monoclinic Mg₃FeGeO₆ (C2, no. 5) by ML-DFT-HSE06 → net magnetization 0.000 μ_B/atom
orthorhombic MnScInAlO₆ (Pnma, no. 62) by ML-DFT-r2SCAN → phonon free energy F_ph(100 K) 71.1 meV per atom
ZnBeS2 (F-43m) by ML-r2SCAN+rVV10 and r2SCAN → hole Fröhlich parameter α_h 0.85
monoclinic Ba₂GaSbO₆ (P2₁/c, no. 14) by ML-DFT-r2SCAN → predicted lowest direct bandgap including spin-orbit interaction 1.64 eV